Surrogate-model predictions

compound & method & remark & ideal work of separation [J/m2] \\
\hline
Pm-3m TmMg(100) on P-3m1 MgAl2C2(10-11) & ML-estimated r2SCAN+rVV10 & this method failed a lab check: work of separation & 2 \\